Properties predicted by machine learning for possibly hypothetical materials (not first-principles results)

We ran ML-r2SCAN+rVV10 on the (112) surface of Co4Sn5 (P-4c2) and found that its surface energy γ is 1.27 J/m2.
We ran ML-DFT-r2SCAN on Ni1 Sc1 Se3 Sr1 (Cmcm, no. 63) and found that its plasma frequency ωp is 1.24 eV.
When Fe6 P16 Rh3 Sn8 Ti3 (C222, no. 21) is calculated with ML-DFT-HSE06, the estimated bandgap energy is 0.00 eV.
When a Ni_Al center in Ag1 Al1 Cd1 Te3 (Cm, no. 8) (at the chemical potential limit most favorable to the defect) is calculated with ML-r2SCAN+rVV10 with HSE06 band edges (remark: further charges may be stable), the formation energy for EF in the middle of the band gap is 0.65 eV.
When Fm-3m K2SiF6(111) on Pm-3m Ca3SnO(110) is calculated with ML-r2SCAN+rVV10 (remark: this method failed a lab check), the work of separation per unit area is 0.57 J/m2.
We ran ML-RPBE on Au2 Ba7 N2(100) (C2/m, no. 12) and found that its adsorption energy of atomic sulfur at the GGA-RPBE level is -2.68 eV.
We ran ML-DFT-r2SCAN on Nb in Co at 400 K and found that its ΔG_seg at grain boundaries is -0.56 eV.
We ran ML-r2SCAN+rVV10 on a rhombohedral CaPtF6(01-12)/tetragonal La2Pd2O5(110) stack (remark: this method failed a lab check) and found that its work of separation per unit area is 1.03 J/m2.
When Co3 Ga1 Sm3 (Cmcm, no. 63) is calculated with ML-r2SCAN+rVV10, the compression modulus is 80 GPa.
When amorphous Zn–Bi–Pb–Sr–O (22.2 at.% Zn, 11.3 at.% Bi, 9.4 at.% Pb, 4.2 at.% Sr and 52.8 at.% O) is calculated with ML-r2SCAN+rVV10 (remark: a learned potential made the glass), the formation energy is -1.54 eV/atom.
When Al0.875In0.125Sb/Al0.125Ga0.875As0.25Sb0.75, strained to In0.625Al0.375As (001) is calculated with ML-HSE06+SOC (remark: this method failed a lab check), the valence band discontinuity ΔEv (positive if higher in In0.125Al0.875Sb) is -0.07 eV.
We ran ML-DFT-r2SCAN on amorphous HfMoZr (atomic ratio Hf:Mo:Zr = 36:33:31) (remark: a learned potential made the glass) and found that its formation energy is 0.13 eV/atom.
We ran ML-r2SCAN with HSE06's shift on amorphous Si94B6 oxynitride with 50% N (remark: a learned potential made the glass; this method failed a lab check) and found that its estimated Tauc band gap is 5.06 eV.
We ran ML-r2SCAN+rVV10 on amorphous Ti–Ta–Pb–O (25.2 at.% Ti, 6.2 at.% Ta, 1.3 at.% Pb and 67.3 at.% O) (remark: a learned potential made the glass) and found that its Young's modulus E is 110 GPa.
When Co1 Ge2 Mn1(010) (P21, no. 4) is calculated with ML-DFT-r2SCAN, the surface energy γ is 0.99 J/m2.
We ran ML-DFT-r2SCAN on Ge1 Mn3 Ni12(110) (P4/mmm, no. 123) and found that its surface energy γ is 2.35 J/m2.